Estimates, from a fitted model

# ML-estimated bulk modulus [GPa]; ML-estimated melting point [K]; ML-estimated shear modulus [gigapascals]
gadolinium(II) oxide (GdO) 150 2836 80
Lu2Ir2S7 110 1759 49
LaGa0.4Mn0.6O3 160 1960 65
Na2ErIn3Cl14 15 651 7.2
TaSiTi 180 2499 110
Ba2MgCo2H12 40 955 27
YGa1.93Al0.07 75 1569 55
TbCrB4 210 2447 190
selenium(VI) fluoride (SeF6) 6.9 154 4.3
NaCdF3 57 1107 23
K3SiF7 32 899 15
Sr5P9 44 1446 27
Na2Cd3 26 597 11
NaFe4As3 64 1229 32
Re0.6Cl0.4 75 1520 39
Ir5Si4 250 1815 100